ML-r2SCAN gives an ordered Ba$_{0.5}$Ca$_{0.5}$Au$_2$(11$\bar{2}$2) slab (P6/mmm, hexagonal) a WF of 3.11 eV.
an ML model of a learned potential predicts that amorphous Si50Ta34Th11Y5 oxynitride with 15% N has a density of 4.82 g/cm^3.